BiVF6 (R-3) by ML-r²SCAN+U → hole effective mass in the ab plane 12 mₑ
SrTiTeO₆ (P3̄1c, no. 163) by ML-r²SCAN → hole effective mass in the ab plane 6 mₑ
Rb₃Cd₂Cl₂F₅ (I4/mmm, no. 139) by ML-r²SCAN → hole effective mass in the ab plane 2.6 mₑ
PbBe(CrO₄)₂ (R3̄, no. 148) by ML-r²SCAN+U → hole effective mass in the ab plane 4 mₑ
Fe₄At₃ICl₁₆ (I4/mcm, no. 140) by ML-r²SCAN+rVV10 → hole effective mass in the ab plane 8 mₑ
Mn₂FeTaO₆ (P4mm, no. 99) by ML-r²SCAN+U → hole effective mass in the ab plane 3.0 mₑ
K₆SrO₄ (P6₃mc, no. 186) by ML-r²SCAN → hole effective mass in the ab plane 11 mₑ
KYSe₂ (R3̄m, no. 166) by ML-r²SCAN+rVV10 → hole effective mass in the ab plane 0.5 mₑ